Estimates, from a fitted model

Input parameters for Tb2NiGe2: ML-estimated Debye temperature θ_D = 380 K
Input parameters for GaCuMn: ML-estimated Debye temperature θ_D = 320 K
Input parameters for VSeS: ML-estimated Debye temperature θ_D = 240 K
Input parameters for PrSb12V4: ML-estimated Debye temperature θ_D = 200 K
Input parameters for Ce2Si3Ir: ML-estimated Debye temperature θ_D = 290 K
Input parameters for Co6Mo6H: ML-estimated Debye temperature θ_D = 260 K
Input parameters for ZnGeSb2: ML-estimated Debye temperature θ_D = 260 K
Input parameters for Co2SrSb2 (P4/nmm): ML-estimated Debye temperature θ_D = 250 K
Input parameters for FeB2O4 (Pnma): ML-estimated Debye temperature θ_D = 740 K
Input parameters for V0.91Ta0.09 (Im-3m): ML-estimated Debye temperature θ_D = 270 K